A fitted model's guesses for known or invented materials:

C₈H₉NOS (P1̄, #2), (101̄) face | ML-r²SCAN | IP 5.2 eV
FeOCl (P42/m), (100) surface | ML-r2SCAN+U | IP 7.7 eV
Li4Mg6Cd2As4S13 (I-42m), (102) surface | ML-r²SCAN | IP 5.0 eV
NaLiAs₂S₄ (P1, #1), (111̄) face | ML-r2SCAN+rVV10 | IP 5.4 eV
calcium titanium sulfide (CaTiS₃) (Cmc2₁, #36), (100) face | ML-r²SCAN | IP 6.0 eV
Al₃AsTe₂Se (Cm, #8), (010) face | ML-r2SCAN+rVV10 | IP 5.6 eV
Sr₄Mn₃O₁₀ (strontium manganese oxide) (Cmce, #64), (010) face | ML-r²SCAN | IP 4.1 eV
Ga₃PSe₃ (C222₁, #20), (011) face | ML-r2SCAN+rVV10 | IP 5.9 eV
Cu3WO5 (Aem2), (120) surface | ML-r²SCAN | IP 5.3 eV
CaAl2SiN4 (I-42m), (102) surface | ML-r²SCAN | IP 4.4 eV
NiSi₃P₄ (Pmc2₁, #26), (110) face | ML-r2SCAN+D4 | IP 5.1 eV
Co2AgGe3F18 (P-1), (1-10) surface | ML-r²SCAN | IP 8.5 eV
BaSrScPaO₆ (F4̄3m, #216), (210) face | ML-r²SCAN | IP 4.4 eV
Be₃HgS₄ (beryllium mercury sulfide) (I4̄2m, #121), (102) face | ML-r2SCAN+rVV10 | IP 6.5 eV
Ca2BaZnS4 (I-42m), (101) surface | ML-r²SCAN | IP 4.9 eV
AcB₂O₄Br (P1̄, #2), (100) face | ML-r²SCAN | IP 7.2 eV
Ba₂YSbO₆ (P2₁/c, #14), (111̄) face | ML-r²SCAN | IP 4.5 eV
VS3 (P21), (001) surface | ML-r²SCAN | IP 5.2 eV
LiZn₄AlSi₆S₆ (Cmc2₁, #36), (100) face | ML-r2SCAN+rVV10 | IP 4.6 eV
AsO[BO₂F(OH)] (P2₁2₁2₁, #19), (100) face | ML-r2SCAN+U+rVV10 | IP 8.8 eV
La2YTa3GeO13 (P-1), (011) surface | ML-r²SCAN | IP 6.0 eV
Cs₂BF₅ (Pnma, #62), (101) face | ML-r²SCAN | IP 7.2 eV
La₂Sn₄O₈Te (P4/mmm, #123), (001) face | ML-r2SCAN+rVV10 | IP 5.4 eV
MgFe₂(PO₄)₂ (C2/c, #15), (001) face | ML-r2SCAN+U+rVV10 | IP 5.4 eV